Machine-learning estimates, not calculations

1. baddeleyite (ZrO2), Li dopant on a Zr site paired with a Li dopant on a Zr site: ML-predicted HSE06 (remark: shallow levels aren't counted) (−4/−6) defect level above the top of the valence band 2.58 eV
2. quartz (SiO2) in P3221, #154, interstitial K atom paired with an O self-interstitial: surrogate HSE06 binding energy Eb (K(i) (q = +1) + O(i) (q = 0) ⇌ (K(i)–O(i)) (q = +1), positive means attraction) 0.35 eV
3. orthorhombic YF3, migration of the Cd interstitial, charge state 0: ML-estimated HSE06 migration barrier 0.59 eV
4. ordered Hf0.5Zr0.5O2 in Pc, #7, La dopant on a Hf site paired with a S dopant on an O site, an ordered alloy: ML-predicted HSE06 binding energy Eb (La(Hf) (q = -1) + S(O) (q = 0) ⇌ (La(Hf)–S(O)) (q = -1), positive means attraction) 0.24 eV
5. 4H-SiC in P63mc, Pt on Si's site next to Zn on C's site: ML-estimated HSE06 binding energy Eb (Pt(Si) (q = 0) + Zn(C) (q = -1) ⇌ (Pt(Si)–Zn(C)) (q = -1), positive means attraction) 1.73 eV
6. c-BN, F dopant on a N site paired with a Mg dopant on a B site: ML-estimated HSE06 binding energy Eb (Fermi level in the middle of the gap, positive means attraction) 3.3 eV
7. gallium phosphide GaP, N dopant on a P site paired with an interstitial F atom: ML-estimated HSE06 binding energy Eb (N(P) (q = 0) + F(i) (q = -1) ⇌ (N(P)–F(i)) (q = -1), positive means attraction) 0.31 eV
8. indium gallium zinc oxide InGaZnO4 in P2/m, #10, Al dopant on a Zn site paired with a Cd dopant on a Ga site, an ordered alloy: surrogate HSE06 binding energy Eb (Al(Zn) (q = +1) + Cd(Ga) (q = 0) ⇌ (Al(Zn)–Cd(Ga)) (q = +1), positive means attraction) 0.16 eV
9. aluminum arsenide AlAs, P dopant on an Al site paired with an interstitial H atom: ML-estimated HSE06 binding energy Eb (P(Al) (q = +1) + H(i) (q = -1) ⇌ (P(Al)–H(i)) (q = 0), positive means attraction) 1.04 eV
10. gallium nitride GaN, C dopant on a Ga site paired with an interstitial Fe atom: estimated HSE06 binding energy Eb (neutral pair from neutral constituents, positive means attraction) 1.57 eV
11. HfSiO4 in I41/amd, #141, B dopant on a Hf site paired with an interstitial H atom: ML-HSE06 binding energy Eb (B(Hf) (q = +1) + H(i) (q = +1) ⇌ (B(Hf)–H(i)) (q = +2), positive means attraction) 0.96 eV
12. molybdenite (MoS2) in P63/mmc, #194, B dopant on a Mo site paired with an interstitial F atom: surrogate HSE06 binding energy Eb (B(Mo) (q = -1) + F(i) (q = -1) ⇌ (B(Mo)–F(i)) (q = -2), positive means attraction) 0.02 eV
13. Si, interstitial Cl atom paired with an interstitial Ni atom: estimated HSE06 (remark: shallow levels aren't counted) (+1/0) defect level above the top of the valence band 1.02 eV
14. 2H-WSe2 in P63/mmc, Ge on W's site next to Na on W's site: ML-estimated HSE06 binding energy Eb (Ge(W) (q = -2) + Na(W) (q = -2) ⇌ (Ge(W)–Na(W)) (q = -4), positive means attraction) -0.64 eV
15. rutile TiO2, Mg dopant on a Ti site paired with an interstitial Fe atom: ML-predicted HSE06 binding energy Eb (Mg(Ti) (q = 0) + Fe(i) (q = +3) ⇌ (Mg(Ti)–Fe(i)) (q = +3), positive means attraction) 0.52 eV
16. zircon-type ZrSiO4, migration of the Hf interstitial, charge state +2: ML-estimated r²SCAN migration barrier 0.51 eV
17. bixbyite In2O3 in Ia-3, W on In's site next to interstitial K: estimated HSE06 (remark: shallow levels aren't counted) (+3/+2) defect level above the top of the valence band 2.49 eV
18. diamond (C), N substitutional paired with an O substitutional: surrogate HSE06 binding energy Eb (neutral pair from neutral constituents, positive means attraction) 3.74 eV
19. wurtzite BeO in P63mc, #186, Ca dopant on a Be site paired with a N dopant on an O site: ML-HSE06 binding energy Eb (neutral pair from neutral constituents, positive means attraction) 0.44 eV
20. Si2N2O in Cmc21, Fe on Si's site next to a vacancy of Si: estimated HSE06 binding energy Eb (Fermi level at the valence band maximum, positive means attraction) 0.88 eV
21. α-Al2O3 in R-3c, #167, Mg dopant on an Al site paired with a W dopant on an Al site: ML-predicted HSE06 (remark: shallow levels aren't counted) (+1/0) defect level below the bottom of the conduction band 4.25 eV
22. indium phosphide InP, Cu dopant on an In site paired with a vacant In site: ML-estimated HSE06 (remark: shallow levels aren't counted) (−2/−3) defect level above the top of the valence band 1.19 eV
23. cadmium telluride CdTe, interstitial C atom paired with an interstitial H atom: ML-predicted HSE06 binding energy Eb (C(i) (q = 0) + H(i) (q = +1) ⇌ (C(i)–H(i)) (q = +1), positive means attraction) 0.98 eV
24. CuAu-I ordered In0.5Ga0.5As, F dopant on an As site paired with an interstitial H atom, an ordered alloy: ML-HSE06 binding energy Eb (F(As) (q = 0) + H(i) (q = +1) ⇌ (F(As)–H(i)) (q = +1), positive means attraction) 1.14 eV
25. Pt, vacancy-assisted diffusion of substitutional Au on Pt sites: estimated r²SCAN migration barrier 1.47 eV
26. monoclinic HfO2 in P21/c, #14, Cu dopant on a Hf site paired with a Zr dopant on a Hf site: ML-predicted HSE06 (remark: shallow levels aren't counted) (+1/0) defect level above the top of the valence band 0.52 eV
27. wurtzite AlN in P63mc, O on N's site next to Zr on Al's site: ML-predicted HSE06 binding energy Eb (O(N) (q = -1) + Zr(Al) (q = -1) ⇌ (O(N)–Zr(Al)) (q = -2), positive means attraction) 1.5 eV
28. cubic BAs, F dopant on an As site paired with a La dopant on a B site: ML-predicted HSE06 (remark: shallow levels aren't counted) (0/−1) defect level above the top of the valence band 1.36 eV
29. cubic Y2O3, B dopant on an Y site paired with a Ti dopant on an Y site: surrogate HSE06 binding energy Eb (B(Y) (q = 0) + Ti(Y) (q = -1) ⇌ (B(Y)–Ti(Y)) (q = -1), positive means attraction) 0.8 eV
30. SiGe in F-43m, S migration by the interstitial mechanism, ordered zinc-blende, charge +2: ML-r²SCAN migration barrier 1.32 eV
31. β-Si3N4, migration of the B interstitial, charge state +3: surrogate r²SCAN migration barrier 0.71 eV
32. zinc oxide ZnO, As dopant on a Zn site paired with a Br dopant on an O site: ML-estimated HSE06 binding energy Eb (As(Zn) (q = +1) + Br(O) (q = +1) ⇌ (As(Zn)–Br(O)) (q = +2), positive means attraction) -0.44 eV